Estimates for ideal, clean interfaces

ML-predicted r2SCAN+rVV10 predicts that PdCoO2(01-12) on a TiO(20-1) substrate has a work of separation of 3.22 J/m².

ML-predicted r2SCAN+rVV10 predicts that Ta3Al2C(110) on a Li(110) substrate has a work of separation of 2.41 J/m².

ML-predicted r2SCAN+rVV10 predicts that Pm-3m MgAu(100) on Immm LiC(011) (remark: this method failed a lab check: work of separation) has a work of separation of 1.08 J/m².

ML-predicted r2SCAN+rVV10 predicts that R-3m TlBiS2(10-14) on P212121 As2O5(100) has a work of separation of 1.24 J/m².

ML-predicted r2SCAN+rVV10 predicts that Pm-3m TmIn3(111) on Fd-3m LaMg2(111) has a work of separation of 2.13 J/m².

ML-predicted r2SCAN+rVV10 gives Ta(110) bonded to MgGa2O4(001) (remark: this method failed a lab check: a work of adhesion's change between two substrates) a work of separation of 1.78 J/m².

ML-predicted r2SCAN+rVV10 predicts that P-3m1 Ag2F(10-10) on Ibam Ba2ZnAs2(110) (remark: this method failed a lab check: work of separation) has a work of separation of 1.63 J/m².

ML-predicted r2SCAN+rVV10 predicts that SrHg(100) on an InGaP2(001) [zincblende (100)] substrate (remark: this method failed a lab check: work of separation) has a work of separation of 1.85 J/m².

ML-predicted r2SCAN+rVV10 gives SrMg2As2(0001) on a K3P(10-10) substrate a work of separation of 0.5 J/m².

ML-predicted r2SCAN+rVV10 gives TaO2(110) on a ZrSiO4(110) substrate (remark: this method failed a lab check: work of separation) a work of separation of 1.19 J/m².

ML-predicted r2SCAN+rVV10 predicts that InF3(10-14) on a CuGaS2(110) substrate has a work of separation of 1.02 J/m².

ML-predicted r2SCAN+rVV10 predicts that Nb(110) on a HfMo2(110) substrate has a work of separation of 4.45 J/m².

ML-predicted r2SCAN+rVV10 predicts that Ni3Sn4(20-1) on a TiSi2(111) (Fddd) substrate has a work of separation of 2.38 J/m².

ML-predicted r2SCAN+rVV10 predicts that P4132 Nb3Al2C(100) on I4/mmm MoSi2(001) has a work of separation of 3.62 J/m².

ML-predicted r2SCAN+rVV10 predicts that HoTl(110) on a Ta4AlC3(0001) substrate has a work of separation of 3.1 J/m².

ML-predicted r2SCAN+rVV10 predicts that ScAl3(100) on a LiCoO2(10-14) substrate (remark: this method failed a lab check: work of separation) has a work of separation of 2.99 J/m².

ML-predicted r2SCAN+rVV10 predicts that P6/mmm SrPd5(10-10) on P212121 BeO2H2(101) (remark: this method failed a lab check: work of separation) has a work of separation of 0.63 J/m².

ML-predicted r2SCAN+rVV10 gives NbPd3(112) on a Ti5Te4(100) substrate a work of separation of 1.51 J/m².

ML-predicted r2SCAN+rVV10 predicts that Nb3Te(110) on an orthorhombic BiVO4(010) substrate (remark: this method failed a lab check: work of separation) has a work of separation of 2.69 J/m².

ML-predicted r2SCAN+rVV10 gives K2UO4(001) on a RbCaF3(100) substrate a work of separation of 1 J/m².

ML-predicted r2SCAN+rVV10 predicts that Rh(001) bonded to LiYF4(112) (remark: this method failed a lab check: a work of adhesion's change between two substrates) has a work of separation of 0.62 J/m².

ML-predicted r2SCAN+rVV10 gives Sr3Ti2O7(001) on a SmSF(001) substrate a work of separation of 0.92 J/m².

ML-predicted r2SCAN+rVV10 gives Pnma TiB(001) on Cmcm TiSi2(001) a work of separation of 3.63 J/m².

ML-predicted r2SCAN+rVV10 gives Au2O3(010) on a MgSc2S4(110) substrate a work of separation of 1.63 J/m².